MgMoO4 (P21/c)
functional: ML-DFT (r2SCAN)
B_0: 56 GPa

ErPt6Ga3 (R-3c)
functional: ML-DFT (r2SCAN)
B_0: 179 GPa

Ca2NiZn (Amm2)
functional: ML-DFT (r2SCAN)
B_0: 39.4 GPa

Hf2NbC3 (Immm)
functional: ML-DFT (r2SCAN)
B_0: 274 GPa

Mg6Zn5Cu4PdAu6 (P2/m)
functional: ML-DFT (r2SCAN)
B_0: 106 GPa

Hf3Mg3Zn2Ni4Ir4 (R-3m)
functional: ML-DFT (r2SCAN)
B_0: 171 GPa

ordered Ti3Sn0.75Ge0.25O8 (C2)
functional: ML-r²SCAN+U
B_0: 208 GPa

V3Sb2N2 (Fmm2)
functional: ML-DFT (r2SCAN)
B_0: 64 GPa